{"compound": "AlGaRh4Sc2(201) surface", "space_group": "P4/mmm, #123", "method": "ML-r2SCAN", "surface energy per unit area [J/m^2]": 2.10}